Estimates, from a fitted model

# ML-estimated energy of formation [eV/atom]
ScClO -3.34
TeS3 0.00
YAgO2 -2.53
HfAl0.42Zn2.58 -0.34
K3ScCl6 -2.35
TlI3 -0.34
MoPbF6 -2.55
CsBrF2 -1.86
Rh3Ag4Y3O11 -1.81
CuDySi2 -0.61
Cr23Si6 -0.22
MnF4 -2.33
Al5LaGeO11 -3.29
Na3PO4 -2.51
RhBe2F7 -2.78
SrSiCl6 (R-3m) -1.98
Cu3Co2 (P6_3/mmc) 0.06
Tb2Ru2O7 -2.50
SbPt3 (P6_3/mmc) -0.33
HgIPtS -0.30
Cr2VB2 -0.57
InNaGe3Br16 -0.89
RbIBr2 -1.12
MgBa4Ge2N6 -0.78
LaAl0.11Ni4.89 -0.27
Mg3K4O5 -2.20
ErRbP4O12 -2.78
PdAl2Ca -0.68
DyMgZn13 -0.20
Zn12Ti -0.12
Hg6Fe3Dy3Te2O16 -1.70
NF3 -0.56